Learned estimates of DFT results for possibly hypothetical materials

With ML-r2SCAN, we obtain for BaTiN2 [R32, No. 155] an estimated band gap of 1.61 eV.
With ML-r2SCAN, we obtain for AgMg2AlTe4 [I-42m, No. 121] an average LTC at 300 K excluding isotope scattering, from r2SCAN Boltzmann transport calculations of 3.08 W/(m K).
Calculations on a neutral oxygen monovacancy (V_O) in MnGe3W4O16 [P4/mmm, No. 123] (O-rich chemical potentials) with ML-r2SCAN+U yield a defect formation energy of 4.66 eV.
With ML-r2SCAN, we obtain for the (213) surface of HfAu3 [I4/mmm] a WF of 4.59 eV.
Calculations on a Ga0.8125Al0.1875N/In0.1875Al0.5Ga0.3125N heterostructure grown on AlN(10−10) with ML-HSE06 with spin–orbit coupling (remark: this method failed a lab check) yield a valence band step from In0.1875Al0.5Ga0.3125N to Al0.1875Ga0.8125N of -0.05 eV.
With ML-HSE06 with spin–orbit coupling, we obtain for a ZnS/Ga0.375Al0.625P heterostructure grown on GaP(001) (remark: this method failed a lab check) a conduction band step from ZnS to Al0.625Ga0.375P of -0.28 eV.
Calculations on Hf2MnAl3 [R-3m, No. 166] with ML-r2SCAN yield a Drude plasma energy ħΩ_p of 2.47 eV.
Calculations on Li2BaSe2 [P-3m1, No. 164] (temperature: 300) with ML-r2SCAN+rVV10 yield an average LTC at 300 K excluding isotope scattering, from r2SCAN Boltzmann transport calculations of 5.1 W/(m K).
Calculations on As3SO6 [Ia-3, No. 206] with ML-r2SCAN+U yield a rigidity modulus of 9.8 GPa.
With ML-r2SCAN, we obtain for C16H13ClN2O3 [Cc, No. 9] (remark: without LO-TO splitting) a highest phonon wavenumber at q = 0 (without LO–TO splitting) of 3186 cm^-1.
Calculations on Pt2TiIn [P31, No. 144] with ML-r2SCAN yield an estimated band gap of 0.00 eV.
Calculations on a trigonal BeF2 (10-10)/ε-GaSe (0001) junction with ML-r2SCAN+rVV10 with HSE06 band edges yield a valence band step from GaSe to BeF2 of -6.47 eV.